Machine-learning estimates, not calculations

a cubic Cu(100)/cubic Cs2TeBr6(100) stack was studied in ML-estimated r²SCAN+rVV10 (remark: this method failed a lab check: work of separation), where its work of separation equals 0.33 J/m².

the interface between CoAl(110) and CeO2(110) was studied in ML-estimated r²SCAN+rVV10 (remark: this method failed a lab check: a work of adhesion's change between two substrates), where its work of separation equals 1.56 J/m².